formula  space group  method  result
CaPt(SO₄)₃  R3c, No. 161  ML-DFT (r2SCAN)  valence-band Fröhlich constant 7.9
SrZrHfAl₂ intermetallic  I4mm, No. 107  ML-DFT (r2SCAN)  lowest bulk plasmon energy 13.4 eV
Ca₆Pt₅Ag intermetallic  Cmmm, No. 65  ML-DFT (r2SCAN)  plasmonic FOM (−Re ε/Im ε) at 633 nm 1.12
strontium iridium silicide (SrIr₃Si₇)  R3̄c, No. 167  ML-DFT (r2SCAN)  average interband contribution to Im(ε) in the 800–2500 nm range 13.7